ML-HSE06+SOC predicts that the interface of InₓAl₁₋ₓP (x = 0.875) with AlₓGa₁₋ₓAs (x = 0.125), pseudomorphic on InP(110) (remark: this method failed a lab check) has an electron barrier from In₀.₈₇₅Al₀.₁₂₅P into Al₀.₁₂₅Ga₀.₈₇₅As of -0.3 eV.
ML-HSE06+SOC gives the interface of InₓGa₁₋ₓP (x = 0.3125) with GaAs₁₋ₓSbₓ (x = 0.125), pseudomorphic on InP(001) (remark: this method failed a lab check) an electron barrier from In₀.₃₁₂₅Ga₀.₆₈₇₅P into GaAs₀.₈₇₅Sb₀.₁₂₅ of -0.3 eV.
ML-HSE06+SOC gives the interface of In₀.₉₃₇₅Al₀.₀₆₂₅As₀.₈₇₅Sb₀.₁₂₅ with Zn₀.₀₆₂₅Mg₀.₉₃₇₅Se₀.₅Te₀.₅, pseudomorphic on GaSb(001) (remark: this method failed a lab check) an electron barrier from In₀.₉₃₇₅Al₀.₀₆₂₅As₀.₈₇₅Sb₀.₁₂₅ into Zn₀.₀₆₂₅Mg₀.₉₃₇₅Se₀.₅Te₀.₅ of 1.4 eV.
ML-HSE06+SOC predicts that the interface of Si₀.₆₅₆₂₅Ge₀.₂₁₈₇₅Sn₀.₁₂₅ with InₓGa₁₋ₓP (x = 0.5), pseudomorphic on Si₀.₀₃Ge₀.₉₇(001) (remark: this method failed a lab check) has an electron barrier from Si₀.₆₅₆₂₅Ge₀.₂₁₈₇₅Sn₀.₁₂₅ into In₀.₅Ga₀.₅P of 0.4 eV.
ML-HSE06+SOC gives In0.0625Al0.125Ga0.8125N/In0.25Al0.6875Ga0.0625N on AlN(10−10) (remark: this method failed a lab check) an electron barrier from In₀.₀₆₂₅Al₀.₁₂₅Ga₀.₈₁₂₅N into In₀.₂₅Al₀.₆₈₇₅Ga₀.₀₆₂₅N of 0.0 eV.
ML-HSE06+SOC gives the interface of GaAs with In₀.₀₆₂₅Al₀.₃₁₂₅Ga₀.₆₂₅As₀.₈₇₅P₀.₁₂₅, pseudomorphic on AlAs₀.₉₉Sb₀.₀₁(110) (remark: this method failed a lab check) an electron barrier from GaAs into In₀.₀₆₂₅Al₀.₃₁₂₅Ga₀.₆₂₅As₀.₈₇₅P₀.₁₂₅ of 0.3 eV.
ML-HSE06+SOC gives the interface of In₀.₀₆₂₅Al₀.₄₃₇₅Ga₀.₅As with GaAs₁₋ₓPₓ (x = 0.375), pseudomorphic on GaAs(001) (remark: this method failed a lab check) an electron barrier from In₀.₀₆₂₅Al₀.₄₃₇₅Ga₀.₅As into GaAs₀.₆₂₅P₀.₃₇₅ of -0.1 eV.
ML-HSE06+SOC gives the interface of InₓGa₁₋ₓP (x = 0.9375) with InₓGa₁₋ₓP (x = 0.875), pseudomorphic on InP(001) (remark: this method failed a lab check) an electron barrier from In₀.₉₃₇₅Ga₀.₀₆₂₅P into In₀.₈₇₅Ga₀.₁₂₅P of 0.0 eV.
ML-HSE06+SOC predicts that the interface of AlₓGa₁₋ₓP (x = 0.6875) with Ge, pseudomorphic on InP(001) (remark: this method failed a lab check) has an electron barrier from Al₀.₆₈₇₅Ga₀.₃₁₂₅P into Ge of -0.1 eV.
ML-HSE06+SOC gives the interface of In₀.₆₂₅Al₀.₃₇₅As₀.₉₃₇₅Sb₀.₀₆₂₅ with InₓGa₁₋ₓAs (x = 0.875), pseudomorphic on InAs(001) (remark: this method failed a lab check) an electron barrier from In₀.₆₂₅Al₀.₃₇₅As₀.₉₃₇₅Sb₀.₀₆₂₅ into In₀.₈₇₅Ga₀.₁₂₅As of -0.4 eV.
ML-HSE06+SOC predicts that the interface of InₓAl₁₋ₓSb (x = 0.0625) with GaAs₁₋ₓSbₓ (x = 0.9375), pseudomorphic on In₀.₈₇₅Al₀.₁₂₅As(001) (remark: this method failed a lab check) has an electron barrier from In₀.₀₆₂₅Al₀.₉₃₇₅Sb into GaAs₀.₀₆₂₅Sb₀.₉₃₇₅ of -0.3 eV.
ML-HSE06+SOC predicts that the interface of InP with InₓAl₁₋ₓAs (x = 0.6875), pseudomorphic on GaAs(001) (remark: this method failed a lab check) has an electron barrier from InP into In₀.₆₈₇₅Al₀.₃₁₂₅As of 0.0 eV.
ML-HSE06+SOC gives the interface of InₓGa₁₋ₓP (x = 0.5) with AlₓGa₁₋ₓAs (x = 0.5625), pseudomorphic on AlAs₀.₀₆₂₅P₀.₉₃₇₅(110) (remark: this method failed a lab check) an electron barrier from In₀.₅Ga₀.₅P into Al₀.₅₆₂₅Ga₀.₄₃₇₅As of 0.0 eV.
ML-HSE06+SOC predicts that the interface of Sn with Si₁₋ₓGeₓ (x = 0.5), pseudomorphic on Si(110) (remark: this method failed a lab check) has an electron barrier from Sn into Si₀.₅Ge₀.₅ of 0.3 eV.
ML-HSE06+SOC predicts that the interface of InₓGa₁₋ₓAs (x = 0.875) with In₀.₁₂₅Al₀.₆₂₅Ga₀.₂₅P, pseudomorphic on GaAs(001) (remark: this method failed a lab check) has an electron barrier from In₀.₈₇₅Ga₀.₁₂₅As into In₀.₁₂₅Al₀.₆₂₅Ga₀.₂₅P of 0.6 eV.
ML-HSE06+SOC predicts that the interface of InₓGa₁₋ₓAs (x = 0.8125) with AlP₁₋ₓSbₓ (x = 0.3125), pseudomorphic on AlAs₀.₈₇₅Sb₀.₁₂₅(001) (remark: this method failed a lab check) has an electron barrier from In₀.₈₁₂₅Ga₀.₁₈₇₅As into AlP₀.₆₈₇₅Sb₀.₃₁₂₅ of 0.6 eV.
ML-HSE06+SOC gives the interface of AlAs₁₋ₓSbₓ (x = 0.8125) with GaSb, pseudomorphic on AlAs₀.₂₅Sb₀.₇₅(001) (remark: this method failed a lab check) an electron barrier from AlAs₀.₁₈₇₅Sb₀.₈₁₂₅ into GaSb of -0.2 eV.
ML-HSE06+SOC gives the interface of AlₓGa₁₋ₓSb (x = 0.375) with InAs, pseudomorphic on AlSb(001) (remark: this method failed a lab check) an electron barrier from Al₀.₃₇₅Ga₀.₆₂₅Sb into InAs of -1.2 eV.
ML-HSE06+SOC gives In0.0625Al0.9375N/In0.25Ga0.75N on GaN(10−10) (remark: this method failed a lab check) an electron barrier from In₀.₀₆₂₅Al₀.₉₃₇₅N into In₀.₂₅Ga₀.₇₅N of -1.4 eV.
ML-HSE06+SOC predicts that the interface of ZnₓCd₁₋ₓSe (x = 0.6875) with In₀.₆₂₅Al₀.₀₆₂₅Ga₀.₃₁₂₅As, pseudomorphic on InP(110) (remark: this method failed a lab check) has an electron barrier from Zn₀.₆₈₇₅Cd₀.₃₁₂₅Se into In₀.₆₂₅Al₀.₀₆₂₅Ga₀.₃₁₂₅As of -0.2 eV.
ML-HSE06+SOC predicts that the interface of In₀.₇₅Al₀.₁₈₇₅Ga₀.₀₆₂₅As with Al₀.₄₃₇₅Ga₀.₅₆₂₅As₀.₅₆₂₅Sb₀.₄₃₇₅, pseudomorphic on GaAs(001) (remark: this method failed a lab check) has an electron barrier from In₀.₇₅Al₀.₁₈₇₅Ga₀.₀₆₂₅As into Al₀.₄₃₇₅Ga₀.₅₆₂₅As₀.₅₆₂₅Sb₀.₄₃₇₅ of 0.7 eV.
ML-HSE06+SOC predicts that the interface of GaAs₁₋ₓSbₓ (x = 0.25) with InₓAl₁₋ₓAs (x = 0.25), pseudomorphic on InAs(001) (remark: this method failed a lab check) has an electron barrier from GaAs₀.₇₅Sb₀.₂₅ into In₀.₂₅Al₀.₇₅As of 0.6 eV.
ML-HSE06+SOC predicts that the interface of InAs₁₋ₓPₓ (x = 0.9375) with Al₀.₅₆₂₅Ga₀.₄₃₇₅As₀.₄₃₇₅Sb₀.₅₆₂₅, pseudomorphic on In₀.₅Al₀.₅As(110) (remark: this method failed a lab check) has an electron barrier from InAs₀.₀₆₂₅P₀.₉₃₇₅ into Al₀.₅₆₂₅Ga₀.₄₃₇₅As₀.₄₃₇₅Sb₀.₅₆₂₅ of 0.7 eV.
ML-HSE06+SOC predicts that the interface of Ge with In₀.₃₁₂₅Al₀.₆₈₇₅As₀.₅Sb₀.₅, pseudomorphic on ZnSe₀.₉₃₇₅Te₀.₀₆₂₅(001) (remark: this method failed a lab check) has an electron barrier from Ge into In₀.₃₁₂₅Al₀.₆₈₇₅As₀.₅Sb₀.₅ of 0.1 eV.
ML-HSE06+SOC gives GaP/Al0.3125Ga0.6875As0.5P0.5 on InP(001) (remark: this method failed a lab check) an electron barrier from GaP into Al₀.₃₁₂₅Ga₀.₆₈₇₅As₀.₅P₀.₅ of 0.2 eV.
ML-HSE06+SOC predicts that the interface of InₓAl₁₋ₓP (x = 0.3125) with Ge₁₋ₓSnₓ (x = 0.0625), pseudomorphic on Ge(110) (remark: this method failed a lab check) has an electron barrier from In₀.₃₁₂₅Al₀.₆₈₇₅P into Ge₀.₉₃₇₅Sn₀.₀₆₂₅ of -0.1 eV.
ML-HSE06+SOC predicts that AlAs0.5625P0.4375/Hg0.5625Zn0.125Mg0.3125S0.875Se0.125 on GaAs(001) (remark: this method failed a lab check) has an electron barrier from AlAs₀.₅₆₂₅P₀.₄₃₇₅ into Hg₀.₅₆₂₅Zn₀.₁₂₅Mg₀.₃₁₂₅S₀.₈₇₅Se₀.₁₂₅ of -0.9 eV.
ML-HSE06+SOC predicts that Zn0.375Cd0.625Se/In0.5625Al0.4375As on GaSb(110) (remark: this method failed a lab check) has an electron barrier from Zn₀.₃₇₅Cd₀.₆₂₅Se into In₀.₅₆₂₅Al₀.₄₃₇₅As of 0.1 eV.
ML-HSE06+SOC predicts that the interface of InₓAl₁₋ₓP (x = 0.8125) with CdₓMg₁₋ₓSe (x = 0.625), pseudomorphic on GaAs(001) (remark: this method failed a lab check) has an electron barrier from In₀.₈₁₂₅Al₀.₁₈₇₅P into Cd₀.₆₂₅Mg₀.₃₇₅Se of -0.4 eV.
ML-HSE06+SOC predicts that the interface of Al₀.₃₁₂₅Ga₀.₆₈₇₅As₀.₄₃₇₅P₀.₅₆₂₅ with AlₓGa₁₋ₓAs (x = 0.125), pseudomorphic on GaAs(110) (remark: this method failed a lab check) has an electron barrier from Al₀.₃₁₂₅Ga₀.₆₈₇₅As₀.₄₃₇₅P₀.₅₆₂₅ into Al₀.₁₂₅Ga₀.₈₇₅As of -0.2 eV.
ML-HSE06+SOC predicts that the interface of GaAs with Si, pseudomorphic on GaAs(110) (remark: this method failed a lab check) has an electron barrier from GaAs into Si of -0.4 eV.
ML-HSE06+SOC predicts that Al0.1875Ga0.8125Sb/Zn0.4375Mg0.5625Te on GaSb(110) (remark: this method failed a lab check) has an electron barrier from Al₀.₁₈₇₅Ga₀.₈₁₂₅Sb into Zn₀.₄₃₇₅Mg₀.₅₆₂₅Te of 0.6 eV.